Estimates, from a fitted model

Each compound, then its ML-estimated band gap [eV]
Zr0.7Ti0.3Se3 0.85
Ba3Cu2B6Se14 2.15
Sb0.82Bi0.18SI 1.74
K2NaPdF5 3.07
MgAg2GeO4 2.44
SiSe0.2P0.8 1.83
AgSbS3 1.59
Nb2AgAsO10 2.59